Rough figures, taken from calculations and perturbed at random

Formula & Space group & Case & Theory & Remark & Result \\
\hline
HfO2 & Pca21 & N on O's site & approximate HSE06 & - & transition level ε(3+/2+) measured from the VBM 1.82 eV \\
diamond cubic elemental silicon & Fd-3m & complex of an interstitial C atom and B on a lattice site (C_i–B_Si) & approximate HSE06 & - & transition level ε(+/0) measured from the VBM 0.37 eV \\
corundum (aluminum(III) oxide) & - & complex of Ti at the Al position and F at the O position (Ti_Al–F_O) & approximate HSE06 & - & transition level ε(2+/+) measured from the VBM 3.75 eV \\
monoclinic zirconium(IV) oxide & - & complex of Sr at the Zr position and Mg at the Zr position (Sr_Zr–Mg_Zr) & approximate HSE06 & the host may rearrange around Mg_Zr–Sr_Zr(0); the host may rearrange around Sr_Zr(0) & complex binding energy for neutral defects (isolated defects minus complex) 0.88 eV \\
4H-carborundum & P6_3mc & interstitial Ga (Ga_i) diffusion, 3+ charge state & approximate HSE06 & - & migration barrier within the (0 0 1) plane 1.39 eV \\